Output of a DFT surrogate for real and hypothetical materials

* MnAt2 (P-3m1, #164): ML-r2SCAN+rVV10 energy distance to the next-lowest conduction band with the same spin orientation 0.18 eV